{"formula": "Cu₂(OH)₃Br", "sg": "#11", "xc": "ML-r2SCAN+rVV10 and HSE06", "total (electronic + ionic) dielectric constant": 6.8}
{"formula": "BiTeCl", "sg": "#62", "xc": "ML-r2SCAN and r2SCAN+rVV10", "total (electronic + ionic) dielectric constant": 32.8}
{"formula": "CaGa₂RuO₆", "sg": "#15", "xc": "ML-r²SCAN", "total (electronic + ionic) dielectric constant": 13.1}
{"formula": "BaV₂F₁₂", "sg": "#5", "xc": "ML-r2SCAN and r2SCAN+rVV10", "total (electronic + ionic) dielectric constant": 6.41}